Within ML-r²SCAN+rVV10, amorphous 29.9HfO2-31ZrO2-14.9La2O3-24.1SiO2 (mol%) (remark: a learned potential made the glass) is found to have a Young modulus of 105 GPa.

Within ML-DFT (r2SCAN), the (131) surface plane of monoclinic MoCu2O5 (space group C2/c, no. 15) is found to have an ionization energy of 6.71 eV.

the junction between In0.375Al0.0625Ga0.5625As and GaAs, (001) orientation, at the in-plane lattice constant of In0.6875Al0.3125P was studied in ML-HSE06+SOC (remark: this method failed a lab check), where its valence band step from GaAs to In0.375Al0.0625Ga0.5625As equals -0.05 eV.

The Ca–Mo antisite pair in rhombohedral MoCa3O6 (space group R-3, no. 148) (charge: 0) was studied in ML-DFT (r2SCAN), where its E_f (close antisite pair) equals 3.90 eV.